# Properties predicted by machine learning for possibly hypothetical materials

At the ML model of a dielectric-dependent hybrid + spin-orbit coupling level, the β-Al0.25Ga1.75O3/β-Al0.75In0.5Ga0.75O3 interface, pseudomorphic on β-Al1.5Ga0.5O3(−201) (remark: this method failed a lab check) shows a CBO (second layer relative to the first layer) of -0.1 eV.